# Neural-network predictions for known or invented materials (not calculations)

With ML-DFT-PBEsol, we obtain for rhombohedral Ag$_3$Sc$_3$TiS$_8$ (space group R$\bar{3}$m, rhombohedral) a bulk modulus B$_0$ of 67 GPa. Calculations on a PbTiO$_3$/AgTaO$_3$ heterostructure grown on BiScO$_3$(001) with an ML model of a dielectric-dependent hybrid + spin-orbit coupling (remark: this method failed a lab check) yield an E$_v$(PbTiO$_3$) - E$_v$(AgTaO$_3$) of 0.47 eV. Calculations on triclinic SrAcBrF$_{10}$ (space group P$\bar{1}$, triclinic) with ML-DFT (r2SCAN) yield an ε(0) of 9.8. With ML-hybrid DFT (HSE06), we obtain for monoclinic Ca$_2$O$_2$(001) surface (space group C2/m, monoclinic) (from the bulk band edges) an ionization potential of 4.69 eV.